Estimates, from a fitted model

The ML-estimated volume per atom of the strontium aluminum antimonide SrAlSb is of order 30.9 Å³. Ba6GaN5's ML-estimated relative permittivity is 15.6.